Neural-network predictions for known or invented materials

We ran ML-r²SCAN on the ZrNb2 (210) surface (Fd-3m, no. 227) and found that its work function is 3.69 eV. When Ba2AuPd8 (P4/mmm) is calculated with ML-r²SCAN, the heat of formation is -0.29 eV atom⁻¹. When a RhSi contact on 3C-SiC (110) is calculated with ML-r²SCAN, the interfacial energy is 2.18 J/m^2. We ran ML-HSE on Tl2As4Mg3Sn4S16 (I-42d, no. 122) and found that its predicted E_gap is 2.64 eV. We ran ML-r2SCAN with HSE06 band edges on a N_Se center in Cu2B2SeS3 (C2, no. 5) (remark: further charges may be stable) and found that its E(0/−) - E_VBM is 0.10 eV. When C10H8Br2HgN2Mg2 (C2/c, no. 15) is calculated with ML-r2SCAN+rVV10, the mh* is 3.8 m_e. When the Sr3Ti2PtF18 (100) surface (Fm-3m, no. 225) is calculated with ML-r2SCAN+U+rVV10, the ionization potential is 8.47 eV. We ran ML-r2SCAN+rVV10 with HSE06 band edges on TiAl3 (112)/AlGa3N4 (010) [wurtzite (11-20)] (remark: this method failed a lab check) and found that its electron injection barrier is 1.18 eV. We ran ML-r²SCAN on Ca16Sn15SiO48 (P-1, no. 2) (temperature: 300) and found that its direction-averaged phonon thermal conductivity of the isotopically pure crystal at 300 K from the Boltzmann transport equation with r2SCAN is 5.2 W m⁻¹ K⁻¹. We ran ML-r2SCAN+rVV10 on InGaAs2 (100) [zincblende (110)] grown on NbIr (100) (remark: this method failed a lab check) and found that its ideal work of separation is 3.06 J/m^2. We ran ML-r²SCAN on Ca2PO3N (Pnma, no. 62) and found that its direction-averaged phonon thermal conductivity of the isotopically pure crystal at 300 K from the Boltzmann transport equation with r2SCAN is 2.39 W m⁻¹ K⁻¹. When a Ga_Mg center in beta-magnesium silicide (optimal growth conditions for forming the defect) is calculated with ML-r2SCAN with HSE06 band edges (remark: further charges may be stable), the formation energy (EF = Eg/2) is 0.53 eV. When Tl2MgBe2Se4 (C2/m) is calculated with ML-r²SCAN, the predicted E_gap is 1.37 eV. We ran ML-r2SCAN with HSE06 band edges on a RhGe contact on ZnO (0001) (remark: this method failed a lab check) and found that its electron injection barrier is -0.05 eV. We ran ML-r2SCAN+rVV10 with HSE06 band edges on I-42m Cu2ZnSiTe4(110) on Fm-3m Cs2ZrCl6(110) and found that its valence-band offset (Cu2ZnSiTe4 minus Cs2ZrCl6) is 3.58 eV. We ran ML-r²SCAN on KGe4Te4 (C2/m, no. 12) and found that its bulk modulus is 23.8 GPa. When Nb2MnCo5B2 (P4/mbm) is calculated with ML-r²SCAN, the bulk modulus is 237 GPa. We ran ML-r2SCAN+rVV10 on Sc13Te5As4P2 (Pmm2, no. 25) (remark: without LO-TO splitting) and found that its highest phonon wavenumber at q = 0 (without LO–TO splitting) is 331 1/cm. When N on O's site in Ba2CaWO6 (I4/m) (in the growth that favours it most) is calculated with ML-r2SCAN with HSE06 band edges (remark: further charges may be stable), the formation energy (EF = Eg/2) is 1.65 eV. We ran ML-HSE06 with spin–orbit coupling on InAs1−xPx (x = 0.375)/Al0.3125Ga0.6875As0.375Sb0.625, (001) orientation, at the in-plane lattice constant of InP (remark: this method failed a lab check) and found that its valence-band offset (InAs0.625P0.375 minus Al0.3125Ga0.6875As0.375Sb0.625) is -0.44 eV. We ran ML-HSE on Ge35Si22Se11S32 glass (at.%) (remark: a learned potential made the glass) and found that its predicted electronic band gap ignoring tail states is 1.99 eV. We ran ML-HSE on a Te_Cd center in CdGa2Te4 (cadmium gallium telluride) (I-4, no. 82) (remark: further charges may be stable) and found that its E(+/0) - E_VBM is 0.50 eV. When BaSr7Cr8O32 (P1, no. 1) is calculated with ML-HSE, the high-frequency dielectric constant is 3.20. When the Tl2As5 (100) surface (C2/m, no. 12) is calculated with an ML model of the study of adsorption in HSE06 (starting from r2SCAN+rVV10's structures), the CO adsorption energy (HSE06) is 0.07 eV. When Ba2Rh2Ge (C2/c, no. 15) is calculated with ML-r²SCAN, the predicted E_gap is 0.00 eV. We ran ML-r²SCAN on the crystalline MoZrC2–amorphous Al2O3 interface, with 2 O/nm² at the interface (remark: a learned potential made the glass; this method failed a lab check) and found that its effective work function is 3.82 eV. When Ni diffusing interstitially in NbNiAl (F-43m, no. 216) (path: the easiest) is calculated with ML-r2SCAN on a learned potential's paths, the migration barrier Em is 1.05 eV. When Si2Te3 (C2) is calculated with ML-r2SCAN+rVV10, the electron band mass is 0.66 m_e. When the monolayer BiOBr/Bi (0001) interface is calculated with ML-r2SCAN+rVV10, the unrelaxed work of separation W_sep is 0.27 J/m^2. When the GeI3 (10-1) surface (P21/m, no. 11) is calculated with ML-r2SCAN+rVV10, the surface energy per unit area is 0.13 J/m^2. We ran ML-r2SCAN+rVV10 on a V_In^{×} center in In6S7 (hexaindium heptasulfide) (P3m1, no. 156) (under indium-rich conditions) and found that its E_form is 0.20 eV. We ran ML-r²SCAN on Al0.49B0.31Si0.2O1.01N0.39 glass (remark: a learned potential made the glass) and found that its ε(0) is 6.92.